# Estimates from a network trained on simulations (not calculations)

1. a-La-Y-Sr-O (cation ratio La:Y:Sr = 58:35:7): ML-r²SCAN+rVV10 (remark: a learned potential made the glass) density 5.7 g/cm³